Approximate values: calculated results with some random noise added.

For the F-Si pair (F_i–Si_Ge) in Ge, we find the approximate DFT-HSE06 binding energy (positive if they attract) (Si_Ge(0) + F_i(+1) → Si_Ge–F_i(+1)) to be 0.6 eV.
Here the segregation energy from the bulk for As for Si in plane 1 (site 1, with 1 Co and 3 Si as neighbours) at a contact of amorphous Co0.50Si0.50 on Si, sample 2 is given by approximate r2SCAN (VASP, relaxed, k points: 4) as about -0.8 eV.
System: the Sc-C pair (Sc_Ga–C_Ga) in GaN; functional: approximate DFT-HSE06; binding energy (positive if they attract) (Fermi level at the valence band's top): about 0.71 eV.
Note on diffusion of the Cu_Ti-V_Ti complex in Ti (P6_3/mmc, hcp): top of the highest hop in which the guest moves with approximate DFT-r2SCAN is 0.8 eV.
For Se for Si in plane 2 (site 1, with 4 Si as neighbours) at a contact of amorphous Ti0.50Si0.50 on Si, sample 1, the approximate r2SCAN (VASP, relaxed) segregation energy from the bulk is about -1.07 eV.
Turning to Al incorporated on Ga or In sites at the In0.5Ga0.5As/InP(001) heterojunction interface (1.43×10¹⁴ per cm²), the approximate DFT-HSE06 segregation energy (from the interior of In0.5Ga0.5As) amounts to about -0.20 eV.
Our approximate r2SCAN with HSE06 band edges estimate of the hole barrier for the Ti2AlN/CdZnTe2(001) contact (remark: this method failed a lab check: a barrier's change between two contacts on one III–V crystal; this method failed a lab check: a barrier's change between two nitrides or other such compounds on Si or Ge) is 0.82 eV.
For a titanium–oxygen divacancy (V_Ti–V_O) in rutile TiO2 (P4_2/mnm) (remark: sensitive to the host's soft mode; the host may rearrange around v_O–v_Ti(+1); the host may rearrange around v_O–v_Ti(0)), the metastable transition level above valence band (+1/0) expected from approximate DFT-r2SCAN is about 1.69 eV.
Property: hole barrier; system: the V3Ge/ZnO(10-10) contact (remark: this method failed its lab check); approximate r2SCAN with HSE06 band edges value: 2.59 eV.
Modelling interstitial As diffusion in La2O3 (P-3m1, hexagonal, q=-1) (remark: The lowest form's or the saddle's largest moves, in the smaller cell and then in HSE06, add up to over 0.8 Å, so HSE06's value is less sure) with approximate DFT-r2SCAN, one finds that the migration barrier (within the (0 0 1) plane) is 0.74 eV.
